MgCu on amorphous HfO2 was studied in ML-r2SCAN (remark: a learned potential made the glass; this method failed a lab check), where its EWF equals 3.36 eV.
Within ML-r2SCAN, largely disordered W3Tc on amorphous HfO2 with 2 O/nm² between them (remark: a learned potential made the glass; this method failed a lab check) is found to have an EWF of 4.16 eV.
a film of Pt3Ni on SiO2 was studied in ML-r2SCAN (remark: a learned potential made the glass; this method failed a lab check), where its EWF equals 5.01 eV.
Within ML-r2SCAN, a film of W3Cr on HfO2, with 4.5 interfacial O atoms per nm² (remark: a learned potential made the glass; this method failed a lab check) is found to have an EWF of 4.16 eV.
Within ML-r2SCAN, a film of Ti3Mg on Al2O3 (remark: a learned potential made the glass; this method failed a lab check) is found to have an EWF of 3.48 eV.
Within ML-r2SCAN, a film of Be3W on ZrO2 (remark: a learned potential made the glass; this method failed a lab check) is found to have an EWF of 3.82 eV.
Within ML-r2SCAN, a film of crystalline HfTcN2 on Al2O3 (remark: a learned potential made the glass; this method failed a lab check) is found to have an EWF of 3.72 eV.
a film of CoLa on HfO2 was studied in ML-r2SCAN (remark: a learned potential made the glass; this method failed a lab check), where its EWF equals 3.30 eV.
Within ML-r2SCAN, a film of crystalline HfPdC2 on ZrO2, with 7 interfacial O atoms per nm² (remark: a learned potential made the glass; this method failed a lab check) is found to have an EWF of 3.99 eV.
a film of crystalline HfMoC2 on HfO2, with 7 interfacial O atoms per nm² was studied in ML-r2SCAN (remark: a learned potential made the glass; this method failed a lab check), where its EWF equals 4.10 eV.
a film of largely disordered Tc3Zr on Al2O3 was studied in ML-r2SCAN (remark: a learned potential made the glass; this method failed a lab check), where its EWF equals 4.05 eV.
Within ML-r2SCAN, a film of Ca3Mo on HfO2 (remark: a learned potential made the glass; this method failed a lab check) is found to have an EWF of 3.25 eV.
Within ML-r2SCAN, crystalline Ti3HfC4 on amorphous Al2O3 (remark: a learned potential made the glass; this method failed a lab check) is found to have an EWF of 4.71 eV.
a film of crystalline IrNi on HfO2 was studied in ML-r2SCAN (remark: a learned potential made the glass; this method failed a lab check), where its EWF equals 4.89 eV.
Within ML-r2SCAN, a film of Tl3Sn on Al2O3, with 2 interfacial O atoms per nm² (remark: a learned potential made the glass; this method failed a lab check) is found to have an EWF of 4.51 eV.
crystalline NNb on amorphous HfSiO4 with 7 O/nm² between them was studied in ML-r2SCAN (remark: a learned potential made the glass; this method failed a lab check), where its EWF equals 5.67 eV.
a film of Ti on ZrO2 was studied in ML-r2SCAN (remark: a learned potential made the glass; this method failed a lab check), where its EWF equals 3.73 eV.
Nb3Be on amorphous ZrO2 was studied in ML-r2SCAN (remark: a learned potential made the glass; this method failed a lab check), where its EWF equals 3.92 eV.
a film of Re3In on HfO2, with 4.5 interfacial O atoms per nm² was studied in ML-r2SCAN (remark: a learned potential made the glass; this method failed a lab check), where its EWF equals 4.71 eV.
a film of ReRu on SiO2 was studied in ML-r2SCAN (remark: a learned potential made the glass; this method failed a lab check), where its EWF equals 4.30 eV.
Within ML-r2SCAN, crystalline Sc3Os on amorphous HfO2 (remark: a learned potential made the glass; this method failed a lab check) is found to have an EWF of 3.43 eV.
a film of crystalline Ti3ScN4 on ZrO2 was studied in ML-r2SCAN (remark: a learned potential made the glass; this method failed a lab check), where its EWF equals 3.63 eV.
Within ML-r2SCAN, a film of crystalline Zr3SiN4 on ZrO2 (remark: a learned potential made the glass; this method failed a lab check) is found to have an EWF of 3.80 eV.
a film of crystalline Ti3MoN4 on HfSiO4 was studied in ML-r2SCAN (remark: a learned potential made the glass; this method failed a lab check), where its EWF equals 4.00 eV.